Si-Sr-Mg-Ti-O-N glass (cation ratio Si:Sr:Mg:Ti = 62:19:14:5, N/(N+O) = 0.23) | ML-r²SCAN (remark: a learned potential made the glass) | formation energy per atom: -2.6 eV atom⁻¹
HoOBr (Pmmn), calculated at 300 K | ML-r²SCAN | phonon thermal conductivity of the isotopically pure crystal: 4 W/m-K
Ag3Pd (111) (Pm-3m) | ML-PBEsol | surface energy: 1.2 J m⁻²
AgMg(110)/TaN-terminated ε-TaN-structured TaN(0001) interface | ML-r2SCAN+rVV10 (remark: this method failed a lab check) | ideal work of separation (W_sep): 2.1 J m⁻²
NbPbF6 (110) (P-1), from the bulk band edges | ML-HSE06 | ionization energy: 5.5 eV
Mg3SrCl8 (R-3m) | ML-r2SCAN+rVV10 | effective mass of holes: 2.4 mₑ
MnBaCl4 (I41/amd) | ML-r2SCAN+U | ΔE_f: -2.3 eV atom⁻¹
Sn2MgSc (R-3) | ML-PBEsol+SOC | bulk resistivity at room temperature: 43 μΩ·cm
(Al2O3)0.45(TiO2)0.473(La2O3)0.076 glass | ML-r2SCAN with HSE06's shift (remark: a learned potential made the glass; this method failed a lab check) | estimated optical gap E_opt from Tauc extrapolation: 4.4 eV
Fm-3m SrO(100)/I4/mmm Na2HgO2(001) heterojunction | ML-r2SCAN+rVV10 with HSE06 band edges | valence band lineup (film measured from the substrate): 0.2 eV
amorphous Ge27Ga27Te33Se13 | ML-r2SCAN+rVV10 (remark: a learned potential made the glass) | formation energy per atom: -0.2 eV atom⁻¹
NaCd3Cl8 (C2/m) | ML-HSE06 | estimated band gap E_g: 0.2 eV